These calculated values have been blurred a little, so none is exact

approximate hybrid DFT (HSE06) predicts that the N_{O}–C_{O} complex in monoclinic hafnium dioxide in P21/c (remark: a level of C_O–N_O may be missing) has a double donor level (+2/+1) above E_v of 3.75 eV.